All values below are estimates from a machine-learned model of what the named method would give, not calculations or measurements. Some random noise has been added.

The capture energy (drop in energy on adding one neutral interstitial to the neutral cluster) that ML-estimated HSE06 assigns to one vanadium atom in an interstitial position attached to a monovacancy with two Bi substituted in its first shell in silicon is 2.10 eV.
The pair stabilization energy (energy saved by combining two neutral defects into a neutral complex) for the nearest-neighbour configuration of N substituting for O and Fe occupying one Sn site in litharge-type SnO, according to ML-estimated HSE06, is 0.9 eV.
The ML-estimated r2SCAN prediction for the segregation energy (best interface site versus semiconductor bulk, negative values favour pile-up) of CoSi2 on Ge(111) with a single Sb atom replacing Ge at the interface (remark: an idealized interface) is -0.78 eV.
Within the ML-estimated HSE06 approximation, the binding energy (cost of moving the two defects far apart, all species neutral) for Ta substituting for Sn and one H atom in place of a host O atom on neighbouring sites in SnO (P4/nmm) takes the value 0.31 eV.
When an interstitial S atom at the Si(001) face beneath a layer of amorphous Ta0.9Nb0.1O2.5 (remark: an idealized interface; a learned potential made the glass) is treated with ML-estimated r2SCAN, the segregation energy (negative when the best interface site is more stable than a site inside the semiconductor) is -1.5 eV.
System: the Cl interstitial adjacent to the Zr_i defect in β-Ga2O3; functional: ML-estimated HSE06; defect binding energy (pair and separate parts all uncharged, positive means bound): 3.44 eV.
With exchange and correlation described by ML-estimated r2SCAN, the interfacial work of separation (both surfaces relaxed, impurity retained by the one that binds it more strongly) for the Au(001)/C-ended tungsten carbide-type WC(0001) interface after the addition of Cl at a dose of 1.4e15 cm^-2 (remark: not checked against measurements) is 0.39 J/m2.
We consider a cluster of one Mg and three Ga substituted next to a vacancy in silicon, for which the ML-estimated HSE06 overall cluster binding energy (all species neutral, positive when more stable than the fully separated parts) is 6.2 eV.
In the case of one B atom in place of a host Ge atom as a nearest neighbour of a single B interstitial in SiGe, the pair stabilization energy (energy saved by combining two neutral defects into a neutral complex) from ML-estimated HSE06 is about 2.4 eV.
